Machine-learning estimates, not calculations

1. monoclinic HfO2, Fe-on-Hf substitution and the C_i defect side by side: ML-HSE06 association energy for Fe_Hf(-2) + C_i(+4) → Fe_Hf–C_i(+2) 3.72 eV